## amorphous (P2O5)0.394(SrO)0.425(In2O3)0.181
ML-r²SCAN results
remark: a learned potential made the glass
dielectric constant κ (static): 8.8

## amorphous Bi62Si6Te19Se13
ML-r²SCAN results
remark: a learned potential made the glass
dielectric constant κ (static): 36.0

## amorphous Zn60Mg20Sn20 oxide
ML-r²SCAN results
remark: a learned potential made the glass
dielectric constant κ (static): 13.0

## amorphous La0.53Al0.34Zr0.13O1.217N0.232
ML-r²SCAN results
remark: a learned potential made the glass
dielectric constant κ (static): 20.9

## amorphous Si0.83La0.17O0.841N0.716
ML-r²SCAN results
remark: a learned potential made the glass
dielectric constant κ (static): 9.8

## amorphous (HfO2)0.86(BaO)0.14
ML-r²SCAN results
remark: a learned potential made the glass
dielectric constant κ (static): 17.6

## amorphous (SnO2)0.491(P2O5)0.227(ZnO)0.282
ML-r²SCAN results
remark: a learned potential made the glass
dielectric constant κ (static): 9.8

## amorphous La82C18 oxynitride with 28% N
ML-r²SCAN results
remark: a learned potential made the glass
dielectric constant κ (static): 26.1

## amorphous Ca0.57Ti0.43O0.628N0.535
ML-r²SCAN results
remark: a learned potential made the glass
dielectric constant κ (static): 18.1

## melt-quenched amorphous Ti0.55Hf0.37Ta0.08Ox
ML-r²SCAN results
remark: a learned potential made the glass
dielectric constant κ (static): 24.3

## amorphous (HfO2)0.85(SnO2)0.11(SiO2)0.04
ML-r²SCAN results
remark: a learned potential made the glass
dielectric constant κ (static): 17.8

## amorphous (Ta2O5)0.416(HfO2)0.4(Nb2O5)0.184
ML-r²SCAN results
remark: a learned potential made the glass
dielectric constant κ (static): 18.8

## amorphous (SiO2)0.571(K2O)0.279(P2O5)0.15
ML-r²SCAN results
remark: a learned potential made the glass
dielectric constant κ (static): 5.76

## amorphous (GeO2)0.59(ZnO)0.41
ML-r²SCAN results
remark: a learned potential made the glass
dielectric constant κ (static): 9.7

## amorphous Ge17As62Te21
ML-r²SCAN results
remark: a learned potential made the glass
dielectric constant κ (static): 19.2

## amorphous (SiO2)0.883(Na2O)0.117
ML-r²SCAN results
remark: a learned potential made the glass
dielectric constant κ (static): 4.85

## amorphous (ZrO2)0.64(HfO2)0.22(GeO2)0.14
ML-r²SCAN results
remark: a learned potential made the glass
dielectric constant κ (static): 20.2

## amorphous Al70Y30 oxide
ML-r²SCAN results
remark: a learned potential made the glass
dielectric constant κ (static): 11.5

## amorphous Al83Hf17 oxide
ML-r²SCAN results
remark: a learned potential made the glass
dielectric constant κ (static): 10.3

## amorphous Si64Co36 oxynitride with 42% N
ML-r²SCAN results
remark: a learned potential made the glass
dielectric constant κ (static): 8.3

## amorphous B37Al36Y27 oxide
ML-r²SCAN results
remark: a learned potential made the glass
dielectric constant κ (static): 9.4

## amorphous (SnO2)0.45(SiO2)0.34(ZnO)0.21
ML-r²SCAN results
remark: a learned potential made the glass
dielectric constant κ (static): 10.2

## amorphous Ti43Si42B15 oxynitride with 39% N
ML-r²SCAN results
remark: a learned potential made the glass
dielectric constant κ (static): 12.7

## amorphous Hf92Sc6Fe2 oxynitride with 50% N
ML-r²SCAN results
remark: a learned potential made the glass
dielectric constant κ (static): 24.9